# Machine-learning estimates

| Crystal | Space group | Functional | Remark | Result |
|---|---|---|---|---|
| UBi6O12 (0001) surface | R-3, no. 148 | ML-r2SCAN | - | ionization potential 5.70 eV |
| ordered Ge0.5Sn0.5F3 (10-1) surface | C2/c, no. 15 | ML-r2SCAN+rVV10 | - | ionization potential 8.04 eV |
| a-Si-Se-As (36 at.% Se and 22 at.% As, balance Si) | - | ML-r2SCAN+rVV10 | a learned potential made the glass | formation energy -0.15 eV/atom |
| orthorhombic Ta3N5(001) with a monoclinic La2SiO5(10-1) overlayer | - | ML-r2SCAN+rVV10 with HSE06 band edges | - | valence offset (film less substrate) -1.96 eV |